# Output of a DFT surrogate for real and hypothetical materials (not calculations)

Q: What does an ML model of a dielectric-dependent hybrid with spin–orbit coupling give for the junction between PbZrO3 and Ca0.5Pb0.5SnO3 on a (001) BiScO3 substrate (remark: this method failed a lab check)?
A: The conduction band offset (Ca0.5Pb0.5SnO3 relative to PbZrO3) is -0.22 eV.